Crystal  Space group  System  Functional  Remark  Result
orthorhombic Al4CO4(110)/cubic Si(110) interface, lattice match 3  -  -  ML-r²SCAN+rVV10 with HSE06 band edges  -  valence offset (film less substrate) -2.34 eV
La3HfN4F  Pnma  -  ML-HSE06 hybrid DFT  -  estimated band gap 2.25 eV
Ca3MgPtO6  No. 167  -  ML-r²SCAN+U  -  hole mass 2.38 m_e
Zn(0001) in contact with Y2SiO5(001)  -  -  ML-r²SCAN+rVV10 with HSE06 band edges  -  electron barrier 3.01 eV
amorphous Mg47In44La9 oxynitride with 30% N  -  -  ML-r2SCAN meta-GGA  a learned potential made the glass  static dielectric constant 16.1
Ga(010)/1L-ZrS2 junction  -  -  ML-r²SCAN+rVV10 with HSE06 band edges  this method failed a lab check  electron barrier 0.37 eV
HfMn2  No. 63  migration of the Mn vacancy, path: the easiest  ML-r²SCAN on a learned potential's paths  -  migration barrier 1.05 eV
Au(Zr) alloy at 900 K  -  -  ML-r2SCAN meta-GGA  -  free energy of segregation to grain boundaries -0.18 eV
a-SiO2/a-HfO2 (oxide layer: 75% Ta + 25% Rb)  -  -  ML-r2SCAN meta-GGA  a learned potential made the glass; this method failed a lab check; the HfO2 is largely crystalline  threshold shift -0.809 V
Mg2CoB2  No. 55  -  ML-DFT (PBEsol)  -  phonon-limited resistivity at 300 K 22.7 μΩ cm
W3Ta on amorphous Al2O3  -  -  ML-r2SCAN meta-GGA  a learned potential made the glass  unrelaxed work of separation 2.74 J/m²
amorphous K8Te66Se26  -  -  ML-r²SCAN+rVV10  a learned potential made the glass  density 5.36 g/cm³